Values estimated by a neural network for known or invented materials (not first-principles results).

At the ML-HSE06+D3 level, LiSnAlTe3 [P21212] shows a predicted smallest direct band-gap energy Eg,dir of 1.76 eV.
At the ML-hybrid DFT (HSE06) level, C14H10FNO2 [P-1] shows a predicted smallest direct band-gap energy Eg,dir of 3.32 eV.
At the ML-hybrid DFT (HSE06) level, cubic K2PdCl6 [#225] shows a predicted smallest direct band-gap energy Eg,dir of 2.30 eV.
According to ML-r²SCAN+rVV10, Cs5I4Cl [Immm] has a predicted smallest direct band-gap energy Eg,dir of 4.41 eV.